## B8H7BrN2 (C2/c)
ML-r2SCAN + SOC results
conduction-band spin splitting: 0.0 meV